Output of a DFT surrogate for known or invented materials (not first-principles results).

crystal  space group  case  functional  remark  result
melt-quenched amorphous Ta–Al–La–Si–O (17.4 at.% Ta, 9.5 at.% Al, 4.6 at.% La, 1.3 at.% Si and 67.2 at.% O)  -  -  ML-HSE  a learned potential made the glass  predicted band gap E$_{g}$ including band-tail states 4.97 eV
Li$_{2}$FeCrO$_{4}$  I2$_{1}$2$_{1}$2$_{1}$  -  ML-r²SCAN+U and HSE06  -  static ε$_{r}$ 15.2
Ca$_{4}$Ta$_{2}$O$_{9}$  P2$_{1}$/c  vanadium dopant on a Ta site  ML-HSE  further charges may be stable  trap level E$_{t}$ − E$_{v}$ (+/0) 1.12 eV
Ba4CaSe5  R-3m  (10-110) surface, from the bulk band edges  ML-r²SCAN+rVV10  -  ionization potential 4.62 eV
Hg0.0625Cd0.9375S/Al0.0625Ga0.9375As on GaAs(001)  -  -  ML-HSE06 + SOC  this method failed a lab check  valence band offset ΔE$_{v}$ (positive if lower in the second layer) -1.25 eV
YRh(BO$_{3}$)$_{2}$  R32  -  ML-r²SCAN  -  isotropic average of the lattice thermal conductivity tensor at room temperature without isotopic disorder (phonon Boltzmann equation, r2SCAN meta-GGA) 6.9 W m-1 K-1
calcium indium oxide  Pnma  Ca antisite on the In site (CaIn)  ML-r²SCAN with HSE06 band edges  further charges may be stable  trap level E$_{t}$ − E$_{v}$ (0/−) 0.96 eV
amorphous Si56Al34Sr10 oxynitride with 40% N  -  -  an ML model of a learned potential  -  density 3.00 g/cm³
CaNb$_{4}$O$_{8}$  Cm  -  ML-r²SCAN+rVV10  -  modulus of elasticity in shear 94 GPa
film of Pd$_{3}$P on SiGe (110)  -  -  ML-r²SCAN with HSE06 band edges  this method failed a lab check  Φ$_{Bn}$ 0.74 eV
Pr4NbSb3O16  C2/c  Nb on O's site  an ML model of the study of a defect (r²SCAN, against HSE06's band edges)  further charges may be stable  defect formation energy at mid-gap under the most favorable growth conditions 4.59 eV
Na$_{3}$LiPb$_{2}$O$_{6}$  C2/m  -  ML-PBEsol+U  -  ε$_{∞}$ 4.40
In$_{0.25}$Ga$_{0.75}$As$_{0.75}$Sb$_{0.25}$–Cd$_{0.625}$Hg$_{0.375}$S heterointerface on InP(001)  -  -  ML-HSE06 + SOC  this method failed a lab check  conduction band offset ΔE$_{c}$ (positive if lower in the first layer) -0.44 eV
(100) Tb$_{6}$ThSe$_{8}$ surface  Cmmm  -  ML-r²SCAN  -  surface energy per unit area 0.55 J/m2
monolayer ZrNCl on PdBi2  -  -  ML-r²SCAN+rVV10 with HSE06 band edges  this method failed a lab check  Φ$_{Bn}$ 0.14 eV
K6Y4ScFeS12  #2  neutral vacancy on the S sublattice, S-rich  ML-r²SCAN+rVV10  -  energy of formation 3.18 eV
Ce (001) deposited on CaWO$_{4}$ (001)  -  -  ML-r²SCAN+rVV10 with HSE06 band edges  -  Φ$_{Bn}$ 0.83 eV
NaSbSe$_{2}$  C2/c  Se monovacancy (VSe), under the most favorable growth conditions for the defect  ML-r²SCAN+rVV10 with HSE06 band edges  further charges may be stable  E$_{form}$ (E$_{F}$ at midgap) 1.08 eV
ThOF2  P-3c1  F vacancy, in the growth that favours it most  ML-r²SCAN with HSE06 band edges  further charges may be stable  E$_{form}$ (E$_{F}$ at midgap) -1.39 eV
Al$_{2}$O$_{3}$/Au$_{3}$Ru interface  -  -  ML-r²SCAN  a learned potential made the glass  unrelaxed work of separation 0.58 J/m2
(121) Sc$_{5}$S$_{4}$ surface  I4/m  -  ML-r²SCAN+rVV10  -  work function 2.96 eV
Sc2IrO4(AsO4)  I-4m2  As and Ir on each other's sites, charge: 0  ML-r²SCAN  -  antisite pair formation energy (nearby sites) 0.57 eV
1L GaSe on a WSi$_{2}$ (110) electrode  -  -  ML-r²SCAN+rVV10  -  unrelaxed work of separation W$_{sep}$ 0.61 J/m2
Co$_{47}$Ga$_{16}$Sn  Fmm2  -  ML-r²SCAN, quasi-harmonic to first order  -  r2SCAN-calculated average linear thermal expansivity at room temperature 13.0 ppm/°C
SrLu$_{2}$Te$_{4}$  Pnma  -  ML-r²SCAN and r²SCAN+rVV10  -  static ε$_{r}$ 15.4
melt-quenched amorphous Y–Zr–P–O (23.4 at.% Y, 9.5 at.% Zr, 3.7 at.% P and 63.4 at.% O)  -  -  ML-r²SCAN+rVV10  a learned potential made the glass  density 5.02 g/cm³
Ge7SiO16  Fmmm  interstitial H, in the growth that favours it most  ML-r²SCAN with HSE06 band edges  further charges may be stable  E$_{form}$ (E$_{F}$ at midgap) 0.44 eV
film of TaPt$_{3}$ on Cd$_{2}$SeTe (001)  -  -  ML-r²SCAN  -  specific interface energy γ$_{i}$ 1.18 J/m2
melt-quenched amorphous Zr–Ta–Al–O (18.5 at.% Zr, 8.3 at.% Ta, 6.3 at.% Al and 67 at.% O)  -  -  ML-r²SCAN  a learned potential made the glass  ε$_{s}$ 19.7
PuFe$_{2}$  Fd$\bar{3}$m  -  ML-GGA-PBEsol  -  electron-phonon resistivity at 300 K 50 μΩ-cm
(10$\bar{1}$0) Nb$_{3}$Ga surface  P6$_{3}$/mmc  -  an ML model of the study of adsorption in HSE06+D4 (starting from r²SCAN's structures)  -  H$_{2}$O adsorption energy (HSE06+D4) -0.96 eV
Fe$_{2}$Ir$_{3}$Sn  Pm  -  ML-r²SCAN  -  intraband plasma frequency 3.76 eV